Estimated by a model fitted to DFT

Formula	Functional	Remark	Interfacial work of separation [J m-2]
Rb2O(111)/LaSeF(0001) stack	estimated r2SCAN+rVV10	-	1.46
HfRu(100)/Au(100) stack	estimated r2SCAN+rVV10	-	4.21
Cu(110)/Ge2As2Te5(0001) stack	estimated r2SCAN+rVV10	this method failed a lab check: work of separation	1.46
Pnma Sr2Si(001) on P42/mmc PtS(112)	estimated r2SCAN+rVV10	-	2.34
TiAlN2(001) [rock salt (100)]/HoRh(110) stack	estimated r2SCAN+rVV10	-	2.5
WSi2(101)/SrH2(011) stack	estimated r2SCAN+rVV10	this method failed a lab check: work of separation	1.29
ScGe(010)/Bi2O2S(110) stack	estimated r2SCAN+rVV10	this method failed a lab check: work of separation	1.69
YN(100)/BaO(100) stack	estimated r2SCAN+rVV10	-	0.58
Cu(111)/Mg2Si(111) stack	estimated r2SCAN+rVV10	this method failed a lab check: work of separation	1.74
Zr2Si(001)/BaS3(001) stack	estimated r2SCAN+rVV10	this method failed a lab check: work of separation	3.98
P-6m2 LiPd(10-10) on Cmcm Zr3AlN(001)	estimated r2SCAN+rVV10	-	3.38
P4/mmm FePt(101) on C2/m TiO(001)	estimated r2SCAN+rVV10	-	3.06
Be(0001)/Pb3O4(110) stack	estimated r2SCAN+rVV10	this method failed a lab check: work of separation	0.88
Ta(110)/Ni3B(010) stack	estimated r2SCAN+rVV10	-	5.43
P4/mmm CoPt(101) on P42/mnm IrO2(100)	estimated r2SCAN+rVV10	-	2.83
Ru(0001)/AgScO2(11-20) stack	estimated r2SCAN+rVV10	this method failed a lab check: work of separation	1.68
PdCoO2(01-12)/Ti(10-10) stack	estimated r2SCAN+rVV10	-	4.79
LaSn3(100)/TaSe3(10-2) stack	estimated r2SCAN+rVV10	-	1.34
P4/nmm Ta2Se(001) on I4/mcm V5Si3(110)	estimated r2SCAN+rVV10	-	1.58
YB4(001)/ferroelectric orthorhombic HfO2(100) stack	estimated r2SCAN+rVV10	this method failed a lab check: work of separation	2.36
Re-terminated ReB2(0001) (rhenium diboride structure)–CuAu(101) interface	estimated r2SCAN+rVV10	this method has passed no lab check, and failed one on pairs that react	3.74
Sc3InN(111)/Ir(111) stack	estimated r2SCAN+rVV10	-	5.06
R-3m CuRhO2(10-14) on P42/nmc HfO2(101)	estimated r2SCAN+rVV10	-	1.26
SnTe(111)/BP(110) stack	estimated r2SCAN+rVV10	-	0.86